Values estimated by a neural network

Crystal & Symmetry & System & Functional & Ionization potential (IP) [eV] \\
\hline
Tl2USnSe4 & P2/m & (10-1) surface & ML-r²SCAN+rVV10 & 4.33 \\
LiTaO$_3$ & R3m, No. 160 & (11$\bar{2}$0) facet & ML-r2SCAN & 7.42 \\
Ba$_4$SrCa$_3$Fe$_4$F$_{28}$ & P2$_1$/c, No. 14 & (100) facet & ML-r²SCAN+U & 7.59 \\
Cd$_3$V$_2$O$_8$ & R$\bar{3}$m, No. 166 & (0001) facet & ML-r²SCAN+rVV10 & 6.51 \\
Ba2UMoO6 & Fm-3m & (111) surface & ML-r²SCAN+U & 3.15 \\
RbHgBr$_3$ & P3$_1$21, No. 152 & (01$\bar{1}$2) facet & ML-r²SCAN+rVV10 & 6.67 \\
BaAg$_2$GeS$_4$ & P3$_1$21, No. 152 & (10$\bar{1}$3) facet & ML-r²SCAN+rVV10 & 5.14 \\
TiGeO4 & P2/c & (11-1) surface & ML-r2SCAN & 7.89 \\
NaTaN2 & Ima2 & (100) surface & ML-r²SCAN+rVV10 & 3.89 \\
Hf7Tc7PdPtO32 & P1 & (101) surface & ML-r²SCAN+rVV10 & 5.71 \\
B$_3$GeCN$_3$ & Pm, No. 6 & (010) facet & ML-r2SCAN & 5.37 \\
Rb$_2$RuBr$_2$Cl$_4$ & I4/mmm, No. 139 & (112) facet & ML-r²SCAN+rVV10 & 5.96 \\
RaPtH$_6$ & R$\bar{3}$m, No. 166 & (0001) facet & ML-r2SCAN & 5.08 \\
NaCs$_3$Se$_4$ & P4/mcc, No. 124 & (110) facet & ML-r²SCAN+rVV10 & 3.16 \\
Zn(OH)2 & P212121 & (101) surface & ML-r²SCAN+rVV10 & 6.48 \\
TlZn$_2$InSe$_4$ & Cmmm, No. 65 & (021) facet & ML-r2SCAN & 5.38 \\
KRhO$_2$(SbO$_4$)·H$_2$O & P2$_1$/c, No. 14 & (10$\bar{2}$) facet & ML-r2SCAN & 5.36 \\
CeGeTeO$_6$ & P312, No. 149 & (11$\bar{2}$2) facet & ML-r²SCAN+rVV10 & 5.93 \\
K$_6$Mo$_2$O$_9$ & P$\bar{3}$m1, No. 164 & (01$\bar{1}$1) facet & ML-r2SCAN & 4.05 \\
C$_{16}$H$_{12}$Br$_2$CuN$_8$ & P$\bar{1}$, No. 2 & (10$\bar{2}$) facet & ML-r²SCAN+rVV10 & 6.11 \\
Na$_2$CdO$_2$ & P2$_1$/c, No. 14 & (100) facet & ML-r2SCAN & 3.85 \\
Sr$_2$Ca$_3$Si$_2$N$_6$ & C2/c, No. 15 & (11$\bar{1}$) facet & ML-r2SCAN & 2.37 \\
antifluorite K$_2$S & - & (111) facet & ML-r²SCAN+rVV10 & 3.36 \\
monazite-type YPO$_4$ & - & (110) facet & ML-r2SCAN & 7.55 \\